Machine-learning estimates, not calculations

1. α-alumina, Cd_{Al}-Si_{O}: ML-estimated HSE06 hybrid DFT E_b (Cd_{Al} (q = -1) + Si_{O} (q = +6) ⇌ (Cd_{Al}-Si_{O}) (q = +5), positive means attraction) 3.57 eV
2. monoclinic hafnium oxide (P21/c), Nb_{Hf}-K_{i}: surrogate HSE06 hybrid DFT E_b (E_F at the CBM, positive means attraction) 0.25 eV
3. monoclinic zirconia (P21/c), As_{Zr}-Va_{O}: ML-predicted HSE06 hybrid DFT E_b (Fermi level at the host's own trapped hole's level, positive means attraction) 0.38 eV
4. β-Ga2O3 (C2/m), N on O's site next to interstitial Cl: ML-predicted HSE06 hybrid DFT E_b (Fermi level at the host's own trapped hole's level, positive means attraction) -1.18 eV